Values estimated by a neural network for possibly hypothetical materials (not calculations).

Within ML-DD-RSH-CAM, a Sr_Na center in monoclinic Na2CdPtO4 (P2/m, monoclinic) (remark: further charges may be stable) is found to have a trap level E_t − E_v (-/0) of 3.16 eV. Within ML-r²SCAN+rVV10 with HSE06 band edges, the LiGaO2(100) (β-NaFeO2 type)–Ni(111) interface is found to have a barrier height Φ_Bn of 1.85 eV. A dilute solid solution of gold in alpha-aluminium was studied in ML-r2SCAN, where its solution energy E_sol (elemental solute reference) equals -0.47 eV. the GaAsSb (Sb content 6.25%)–Al0.875Ga0.125As0.5625P0.4375 heterointerface, coherently strained to (001)-oriented InP was studied in ML-HSE06+SOC (remark: this method failed a lab check), where its valence band offset ΔE_v (positive if lower in Al0.875Ga0.125As0.5625P0.4375) equals 0.63 eV. A Li_Cd center in monoclinic cadmium orthoarsenate (P2_1/c, monoclinic) was studied in ML-HSE06 (remark: further charges may be stable), where its trap level E_t − E_v (0/+) equals 0.36 eV. monoclinic Li2GeSnO2(AsO4)2 (P2_1/m, monoclinic) was studied in ML-r²SCAN+rVV10, without spin-orbit coupling, over all directions, where its electron effective mass m* equals 0.44 m_0. Within ML-r²SCAN with HSE06 band edges, a N_O center in orthorhombic Ca2BiVO6 (Cmc2_1, orthorhombic) (in the growth that favours it most) (remark: further charges may be stable) is found to have an energy of defect formation with the Fermi level at the gap centre of 2.55 eV. Within ML-r²SCAN+U, orthorhombic manganese(II) selenate (Cmcm, orthorhombic) (remark: without LO-TO splitting) is found to have an ω_max(Γ) of 926 cm⁻¹.